Estimates for ideal, clean interfaces

Compound & Functional & Remark & Result \\
\hline
Ni(111) deposited on Hf2S(10-10) & ML-estimated r2SCAN+rVV10 & - & work per unit area to separate the interface into two free surfaces 3.24 J/m2 \\
B6As(01-12) deposited on SiC(111)B [F-43m] & ML-estimated r2SCAN+rVV10 & - & work per unit area to separate the interface into two free surfaces 4.69 J/m2 \\
Cr(110) on a TiAl-ended Ti3AlC(001) substrate & ML-estimated r2SCAN+rVV10 & this method has passed no lab check, and failed one on pairs that react & reversible work per unit area to separate the interface into two free surfaces 3.33 J/m2 \\
I-42m Cu2HgSiTe4(001) on P63/mmc MoTe2(0001) & ML-estimated r2SCAN+rVV10 & - & work per unit area to separate the interface into two free surfaces 0.33 J/m2 \\
Pt3Te4(0001) deposited on Zn3Mo2O9(001) & ML-estimated r2SCAN+rVV10 & this method failed a lab check: work of separation & work per unit area to separate the interface into two free surfaces 0.32 J/m2 \\
Sr(001) on HfO2(210) (polar orthorhombic hafnia structure) & ML-estimated r2SCAN+rVV10 & this method failed a lab check: a work of adhesion's change between two substrates & reversible work per unit area to separate the interface into two free surfaces 1.39 J/m2 \\
ZrH2(101) deposited on CaGeN2(001) & ML-estimated r2SCAN+rVV10 & this method failed a lab check: work of separation & work per unit area to separate the interface into two free surfaces 2.1 J/m2 \\
Th(110) deposited on KTbS2(10-14) & ML-estimated r2SCAN+rVV10 & this method failed a lab check: work of separation & work per unit area to separate the interface into two free surfaces 1.31 J/m2 \\
VH2(111) deposited on RbI(100) & ML-estimated r2SCAN+rVV10 & this method failed a lab check: work of separation & work per unit area to separate the interface into two free surfaces 0.24 J/m2 \\
Pt2B(0001) deposited on KErS2(0001) & ML-estimated r2SCAN+rVV10 & this method failed a lab check: work of separation & work per unit area to separate the interface into two free surfaces 0.48 J/m2 \\
ScPdSb(110) deposited on Cu3VS4(110) & ML-estimated r2SCAN+rVV10 & - & work per unit area to separate the interface into two free surfaces 1.39 J/m2 \\
PtAl(111) deposited on PtTe(0001) & ML-estimated r2SCAN+rVV10 & - & work per unit area to separate the interface into two free surfaces 1.78 J/m2 \\
V(110) deposited on Au(100) & ML-estimated r2SCAN+rVV10 & - & work per unit area to separate the interface into two free surfaces 4.04 J/m2 \\
NiSb(10-10) deposited on Ti5Si3(10-10) & ML-estimated r2SCAN+rVV10 & - & work per unit area to separate the interface into two free surfaces 2.83 J/m2 \\
Co2AlSi2(0001) deposited on Ru(10-10) & ML-estimated r2SCAN+rVV10 & - & work per unit area to separate the interface into two free surfaces 4.52 J/m2 \\
C2/m Nb2Se(100) on Pm-3m ScRh3(110) & ML-estimated r2SCAN+rVV10 & - & work per unit area to separate the interface into two free surfaces 3.27 J/m2 \\
P63/mmc Be(0001) on I-42d AgInTe2(110) & ML-estimated r2SCAN+rVV10 & this method failed a lab check: work of separation & work per unit area to separate the interface into two free surfaces 0.78 J/m2 \\
Pnma Ir2Si(100) on P-3m1 La2O2S(01-11) & ML-estimated r2SCAN+rVV10 & this method failed a lab check: work of separation & work per unit area to separate the interface into two free surfaces 1.94 J/m2 \\
Mg(10-10) deposited on V3S(110) & ML-estimated r2SCAN+rVV10 & - & work per unit area to separate the interface into two free surfaces 1.88 J/m2 \\
BaAl2O4(0001) deposited on tetragonal GeO2(101) & ML-estimated r2SCAN+rVV10 & - & work per unit area to separate the interface into two free surfaces 2.01 J/m2 \\
NiAl(110) deposited on KHoS2(0001) & ML-estimated r2SCAN+rVV10 & this method failed a lab check: work of separation & work per unit area to separate the interface into two free surfaces 0.32 J/m2 \\
Ho(10-10) deposited on SrHg(110) & ML-estimated r2SCAN+rVV10 & - & work per unit area to separate the interface into two free surfaces 1.71 J/m2 \\
ferroelectric orthorhombic ZrO2(100) deposited on Xe(111) & ML-estimated r2SCAN+rVV10 & - & work per unit area to separate the interface into two free surfaces 0.22 J/m2 \\
Pt2B(0001) deposited on SbI3(01-12) & ML-estimated r2SCAN+rVV10 & this method failed a lab check: work of separation & work per unit area to separate the interface into two free surfaces 1.09 J/m2 \\
La2O2Se(0001) deposited on Ge2Sb2Te5(0001) & ML-estimated r2SCAN+rVV10 & - & work per unit area to separate the interface into two free surfaces 0.48 J/m2 \\
CuTe(001) deposited on RbCaF3(100) & ML-estimated r2SCAN+rVV10 & this method failed a lab check: work of separation & work per unit area to separate the interface into two free surfaces 0.21 J/m2 \\
Sc5Ge3(10-10) deposited on V3B2(201) & ML-estimated r2SCAN+rVV10 & - & work per unit area to separate the interface into two free surfaces 3.92 J/m2 \\
MoN(10-10) deposited on SrS2(112) & ML-estimated r2SCAN+rVV10 & this method failed a lab check: work of separation & work per unit area to separate the interface into two free surfaces 1.2 J/m2 \\
Mo5Si3(110) deposited on LaPt2(110) & ML-estimated r2SCAN+rVV10 & - & work per unit area to separate the interface into two free surfaces 3.38 J/m2 \\
Sb(0001) deposited on RbHoO2(10-14) & ML-estimated r2SCAN+rVV10 & this method failed a lab check: work of separation & work per unit area to separate the interface into two free surfaces 0.34 J/m2 \\
P63/mmc Ti2InN(10-10) on Pnnm Pd2B(010) & ML-estimated r2SCAN+rVV10 & - & work per unit area to separate the interface into two free surfaces 2.07 J/m2 \\
cubic TaN(100) deposited on Rb2Se3(010) & ML-estimated r2SCAN+rVV10 & this method failed a lab check: work of separation & work per unit area to separate the interface into two free surfaces 0.81 J/m2 \\